Predictions of a model fitted to DFT:

WO₂(SeO₃) in Cc, monoclinic / ML-r²SCAN / mh*: 2.13 m_0
Li3Se8O2 in P21 / ML-r2SCAN+rVV10 / effective mass of electrons: 1.38 m_0
Fd-3m ZnAl2S4(110) on Amm2 SrNb6O16(010) / ML-r2SCAN+rVV10 (remark: this method failed a lab check) / work per unit area to separate the interface into two free surfaces: 0.84 J/m^2
MgIr₂ on a SiGe (110) substrate / ML-r2SCAN with HSE06 band edges (remark: this method failed a lab check) / Schottky barrier to the conduction band: 0.74 eV